Predictions of a model fitted to DFT (not calculations)

orthorhombic YF3(010) covered by B1 LiF(100) was studied in ML-r²SCAN+rVV10 (remark: this method failed a lab check), where its work of separation equals 0.44 J/m².

Within ML-r²SCAN+rVV10, rhombohedral TlBiS2(0001) covered by α-Ti3SiC2(0001) (remark: this method failed a lab check) is found to have a work of separation of 2.67 J/m².

rhombohedral perovskite PrAlO3(11-20) covered by chalcopyrite MgGeAs2(001) was studied in ML-r²SCAN+rVV10 (remark: this method failed a lab check), where its work of separation equals 1.19 J/m².

cubic PbS(100) covered by hexagonal ZnO(10-10) was studied in ML-r²SCAN+rVV10 (remark: this method failed a lab check), where its work of separation equals 0.94 J/m².

Within ML-r²SCAN+rVV10, Pm-3m NbRh3(111) on P-3m1 La2O2S(0001) (remark: this method failed a lab check) is found to have a work of separation of 1.74 J/m².

Within ML-r²SCAN+rVV10, B1 NdSb(100) covered by tetragonal KAlF4(001) (remark: this method failed a lab check) is found to have a work of separation of 0.15 J/m².

rhombohedral MgTiO3(01-12) covered by tetragonal HfH2(112) was studied in ML-r²SCAN+rVV10 (remark: this method failed a lab check), where its work of separation equals 1.88 J/m².

Pbam Bi2Al4O9(100) on P42/mnm CrO2(100) was studied in ML-r²SCAN+rVV10 (remark: this method failed a lab check), where its work of separation equals 0.46 J/m².

cuprite Cu2O(111) covered by rhombohedral LiRhO2(0001) was studied in ML-r²SCAN+rVV10 (remark: this method failed a lab check), where its work of separation equals 1.04 J/m².

Within ML-r²SCAN+rVV10, cubic InAs(111)A covered by tetragonal Sr4As2O(001) (remark: this method failed a lab check) is found to have a work of separation of 0.98 J/m².

hexagonal SrAgP(10-12) covered by cubic LuS(100) was studied in ML-r²SCAN+rVV10 (remark: this method failed a lab check), where its work of separation equals 1.07 J/m².

cubic V3Si(100) covered by hexagonal Hf(0001) was studied in ML-r²SCAN+rVV10 (remark: this method failed a lab check), where its work of separation equals 4.31 J/m².

Within ML-r²SCAN+rVV10, rhombohedral As(0001) covered by cubic LaZn(111) (remark: this method failed a lab check) is found to have a work of separation of 2.14 J/m².

Within ML-r²SCAN+rVV10, cubic Na2S(111) covered by orthorhombic MoO3(100) (remark: this method failed a lab check) is found to have a work of separation of 0.47 J/m².

P63/mmc Ta2AlC(0001) on R-3m CuFeO2(01-12) was studied in ML-r²SCAN+rVV10 (remark: this method failed a lab check), where its work of separation equals 3.64 J/m².

P63/mmc TaS2(0001) on P212121 BaGeO3(001) was studied in ML-r²SCAN+rVV10 (remark: this method failed a lab check), where its work of separation equals 0.36 J/m².

Within ML-r²SCAN+rVV10, rhombohedral B(11-20) covered by rhombohedral Bi4Se3(0001) (remark: this method failed a lab check) is found to have a work of separation of 1.54 J/m².

tetragonal MgF2(100) covered by tetragonal Mo2B(101) was studied in ML-r²SCAN+rVV10 (remark: this method failed a lab check), where its work of separation equals 0.75 J/m².

cubic LuS(100) covered by B1 LiH(100) was studied in ML-r²SCAN+rVV10 (remark: this method failed a lab check), where its work of separation equals 0.74 J/m².

orthorhombic SrSn(111) covered by face-centered cubic Rh(110) was studied in ML-r²SCAN+rVV10 (remark: this method failed a lab check), where its work of separation equals 3.06 J/m².

tetragonal ZnF2(100) covered by cubic HfRu(100) was studied in ML-r²SCAN+rVV10 (remark: this method failed a lab check), where its work of separation equals 2.68 J/m².

Within ML-r²SCAN+rVV10, cubic RbH(110) covered by cubic SrTiO3(100) (remark: this method failed a lab check) is found to have a work of separation of 1.42 J/m².

monoclinic CuAl(001) covered by tetragonal HfH2(112), lattice match 2 was studied in ML-r²SCAN+rVV10 (remark: this method failed a lab check), where its work of separation equals 2.72 J/m².

Within ML-r²SCAN+rVV10, trigonal Pd3P2S8(0001) covered by hexagonal InGaO3(10-10), lattice match 2 (remark: this method failed a lab check) is found to have a work of separation of 0.23 J/m².